| Formula | Space group | Case | Functional | Remark | Result |
|---|---|---|---|---|---|
| Sr2In2O5 | Ima2 | interstitial H, in the growth that favours it most | ML-r²SCAN with HSE06 band edges | further charges may be stable | formation energy with Fermi level in mid gap 0.27 eV |
| ZnGa4As4S | R3m, rhombohedral | Li substitutional on Zn (Li_Zn), in the growth that favours it most | ML-r²SCAN with HSE06 band edges | further charges may be stable | formation energy with Fermi level in mid gap -0.18 eV |
| CaAlVZnO6 | C2/c, monoclinic | O vacancy (Vac_O), in the growth that favours it most | ML-r²SCAN with HSE06 band edges | further charges may be stable | formation energy with Fermi level in mid gap 0.62 eV |
| PbS | Cmcm, orthorhombic | interstitial O (O_i) | an ML model of the study of a defect (r²SCAN+rVV10, against HSE06's band edges) | further charges may be stable | defect's formation energy in mid-gap, under the growth that favours it 1.21 eV |